These calculated values have been blurred a little, so none is exact.

Within approximate PBE0, the binding energy (positive if they attract) (Ca_Zr(-2) + Si_Zr(-1) → Ca_Zr–Si_Zr(-3)) for the (Si_Zr + Ca_Zr) complex in monoclinic zirconium dioxide (remark: some electrons of Ca_Zr–Si_Zr(-3) may be the host's own) comes to about 0.0 eV.
Applied to Sb replacing As at the interface between Al0.25Ga0.75As and the GaAs(001) substrate (2D concentration of 1.56×10¹⁴ atoms per cm²), approximate DFT (r2SCAN) gives the energy relative to the main interface site (in place of As, in the interior of GaAs) as about 0.05 eV.
The approximate r²SCAN+rVV10 with HSE06 band edges valence offset (film less substrate) for a Sr2SnS4(010)/ScBO3(10-14) stack is 2.8 eV.
With the approximate PBE0 functional, the metastable transition level above valence band (0/-1) for Zr vacancy in ZrSiO4 (I41/amd) (remark: the host may rearrange around v_Zr(0)) works out to about 2.17 eV.
For Ga migration by the vacancy mechanism in Ru (P63/mmc, hcp, on Ru's site, paired with a vacancy of Ru), approximate DFT (r2SCAN) gives the top of the highest hop in which the guest moves as 0.9 eV.
When the (Y_Zr + F_O) complex in ordered Hf0.5Zr0.5O2 (Pc, monoclinic, chemically ordered alloy) is treated with approximate hybrid DFT (HSE06), the metastable transition level below conduction band (0/-1) is 0.1 eV.
In approximate DFT (r2SCAN), the free energy of segregation to grain boundaries associated with zirconium in platinum at 850 K is about -0.21 eV.
With approximate r²SCAN+rVV10 with HSE06 band edges, the hole barrier from the lower sheet into the upper for 1L-WTeS/1L-WSe2 (remark: this method failed a lab check: barrier for holes) is about 0.54 eV.
